ML estimates for real and hypothetical materials (not simulated directly)

According to ML-r²SCAN, K$_{3}$La$_{2}$MoOs$_{2}$IO$_{18}$ [P312] has a r²SCAN energy gap without spin-orbit interaction of 0.86 eV. According to ML-r²SCAN, K$_{4}$SnS$_{4}$ [P-42$_{1}$c] has a r²SCAN energy gap without spin-orbit interaction of 2.93 eV. At the ML-r²SCAN level, Li8CeMnCr2S10 [C2/c] shows a r²SCAN energy gap without spin-orbit interaction of 0.39 eV. According to ML-r²SCAN, SnGe2Si2 [C2] has a r²SCAN energy gap without spin-orbit interaction of 0.58 eV. At the ML-r²SCAN level, BaAlVBiBrO$_{6}$ [P-1] shows a r²SCAN energy gap without spin-orbit interaction of 3.34 eV. According to ML-r²SCAN, Ba$_{5}$SrNd$_{3}$AsSe$_{9}$ [Cc] (remark: 4f levels left out) has a r²SCAN energy gap without spin-orbit interaction of 1.29 eV. According to ML-r²SCAN, Na$_{3}$LaAs$_{2}$ [P-3m1] has a r²SCAN energy gap without spin-orbit interaction of 1.18 eV. At the ML-r²SCAN level, KRbAlZn2P3 [P1] shows a r²SCAN energy gap without spin-orbit interaction of 1.49 eV. At the ML-r²SCAN level, LiTa$_{9}$Ag$_{2}$O$_{24}$ [Cm] shows a r²SCAN energy gap without spin-orbit interaction of 2.92 eV. According to ML-r²SCAN, C$_{2}$H$_{12}$Cl$_{4}$HgN$_{2}$O [P2$_{1}$/m] has a r²SCAN energy gap without spin-orbit interaction of 3.30 eV. According to ML-r²SCAN, Mg$_{2}$As$_{2}$O$_{5}$ [P-1] has a r²SCAN energy gap without spin-orbit interaction of 3.71 eV. According to ML-r²SCAN, LiHoCdP2 [P2/m] (remark: 4f levels left out) has a r²SCAN energy gap without spin-orbit interaction of 0.95 eV. At the ML-r²SCAN level, Sr2SnO3 [Immm] shows a r²SCAN energy gap without spin-orbit interaction of 1.52 eV. At the ML-r²SCAN level, ScNbSe$_{6}$ [C2] shows a r²SCAN energy gap without spin-orbit interaction of 0.55 eV. According to ML-r²SCAN, BaSrBi$_{2}$Se$_{3}$O$_{2}$ [P-1] has a r²SCAN energy gap without spin-orbit interaction of 1.52 eV. According to ML-r²SCAN, Y$_{3}$SeCl$_{7}$ [P3m1] has a r²SCAN energy gap without spin-orbit interaction of 3.88 eV.